ML estimates for materials that may not exist (not calculations):

With ML-r2SCAN, we obtain for hexagonal ordered Hf0.5Ti0.5Ni2 (P6/mmm) an electron-phonon resistivity at 300 K of 23.0 μΩ·cm.

With ML-r2SCAN+rVV10, we obtain for a neutral Si vacancy in Ru2Si3 (P21/c) (Si-rich) a formation energy E_f of 2.77 eV.

Calculations on Al-terminated Ti2AlN(0001) (211 MAX structure) covered by CuPd(110) with ML-r2SCAN+rVV10 (remark: this method failed a lab check) yield a work of separation of 3.97 J/m2.

With ML-r2SCAN+U, we obtain for orthorhombic CuMnTeO6 (Pna2_1) an effective mass (holes) of 3.9 mₑ.

With ML-r2SCAN on a learned potential's paths, we obtain for migration of the O vacancy in rhombohedral BiScO3 (R3c) (ion charge: -2, path: the easiest) a diffusion barrier of 0.52 eV.

Calculations on MnB on Si(001), with segregated Sb with ML-r2SCAN yield an interfacial energy of 2.36 J/m2.

With an ML model of a learned potential, we obtain for glassy 58.2SiO2·23.3MgO·12.7TiO2·5.8Ta2O5 a mass density (ρ) of 3.16 g/cc.

With ML-r2SCAN+U+rVV10, we obtain for monoclinic Ti3BaBr7 (Cm) a ΔHf of -1.62 eV atom⁻¹.